Machine-learning estimates, not calculations

surrogate HSE06 predicts that interstitial Li next to interstitial Ni in c-Si has a binding energy of the neutral pair of 0.08 eV.
surrogate HSE06 gives the 1NN complex of substitutional O on the N site with the O-on-N substitution in wurtzite AlN in P63mc a complex binding energy with E_F at mid-gap of -0.59 eV.